Estimated by a model fitted to DFT

We ran surrogate r2SCAN+rVV10 on the V3Sb(111) (Pm-3n)/Mg2Si(111) (Fm-3m) interface (remark: this method failed a lab check: work of separation) and found that its work of separation (WoS) is 2.1 J m-2.

We ran surrogate r2SCAN+rVV10 on Fm-3m GdSb(100) on F-43m ZnTe(100) (remark: this method failed a lab check: work of separation) and found that its work of separation (WoS) is 1 J m-2.